The numbers that follow are not calculations or measurements: all are machine-learned estimates of what the specified method would give. Some random noise has been added.

Within estimated hybrid DFT (HSE06), the association energy (neutral defects, energy cost of separating the pair) for a defect pair of Fe incorporated on the Ge sublattice and the C interstitial in zinc-blende SiGe (an ordered alloy) comes to about 2.33 eV.
Q: What is the estimated hybrid DFT (HSE06) sequential binding energy (energy with which the preformed neutral cluster holds one further neutral interstitial) for the niobium interstitial attached to a cluster of two B substituted next to a vacancy in diamond-cubic germanium (Fd-3m)? A: 4.96 eV.
The table lists the estimated hybrid DFT (HSE06) pair binding energy for neutral defects (energy released on pairing) for the Cl–Li complex (Cl_Si–Li_Si) in Si-I as about 3.2 eV.
Method: estimated hybrid DFT (HSE06); property: interstitial binding energy (relative to the existing neutral cluster and a distant neutral interstitial, positive if bound); structure: the zirconium interstitial added to the SeV cluster in diamond-cubic Ge; value: 2.80 eV.
The estimated hybrid DFT (HSE06) prediction for the pairing energy for neutral defects (positive if bound) of the platinum–selenium complex (Ptᵢ–Se_Si) in Si is 0.88 eV.
Density functional theory with estimated hybrid DFT (HSE06) puts the association energy for neutral defects (> 0 is attractive) for La on Si's site next to interstitial F in zinc-blende SiGe (F-43m, an ordered alloy) at about 1.5 eV.
[estimated hybrid DFT (HSE06)] The binding energy (positive if they attract) (between neutral defects) for the Ru-Pt pair (Ru(Ge)–Pt(i)) in zinc-blende SiGe (modeled as an ordered alloy) is 1.3 eV.
Property: association energy (neutral defects, > 0 is attractive); system: the Ru_{Si}–Ni_{i} complex in silicon; estimated hybrid DFT (HSE06) value: about 1.35 eV.
Applied to a cluster of two Ga and one Se substituted next to a vacancy in diamond-cubic Ge (Fd-3m), estimated hybrid DFT (HSE06) gives the vacancy-dopant cluster binding energy (amount by which the neutral cluster lies below all its isolated neutral parts) as 3.7 eV.
For the association energy (positive means attraction) for neutral pair from neutral constituents of a pair made of an interstitial Na atom and an interstitial vanadium atom in zinc-blende SiGe (an ordered alloy), estimated hybrid DFT (HSE06) yields about 0.6 eV.
If you need the total cluster binding energy for the vacancy-centred BeAs2V cluster in diamond-cubic Ge (Fd-3m) (remark: all defects neutral), estimated hybrid DFT (HSE06) gives about 3.74 eV.
For the full dissociation energy (cost of separating the cluster into a vacancy and individual dopants, all neutral) of a vacancy whose nearest neighbours include two Te in diamond-cubic Ge (#227), estimated hybrid DFT (HSE06) yields about 4.8 eV.
Note on Be on Si's site next to interstitial B in zinc-blende SiGe (F-43m, an ordered alloy): binding energy (positive if they attract) (between neutral defects) with estimated hybrid DFT (HSE06) is about 1.7 eV.
The estimated hybrid DFT (HSE06) value of the Eb (> 0 is attractive) for neutral defects for the F-Ca pair (F_i–Ca_Si) in Si is about 2.4 eV.
The entry for the Fe_Ge–Re_Ge complex in zinc-blende Si0.5Ge0.5 (F-43m, an ordered alloy) records the estimated hybrid DFT (HSE06) association energy for neutral pair from neutral constituents (energy released on pairing) as 0.45 eV.
In the estimated hybrid DFT (HSE06) description of a dopant-vacancy complex of composition Ga2V in diamond-cubic Ge (Fd-3m) after capturing interstitial titanium, the attachment energy (one extra neutral interstitial joining a neutral cluster, positive if bound) is 3.0 eV.
[estimated hybrid DFT (HSE06)] The association energy (isolated defects minus complex) for neutral defects for Bi at a substitutional site paired with Te at a substitutional site in α-germanium is 0.85 eV.
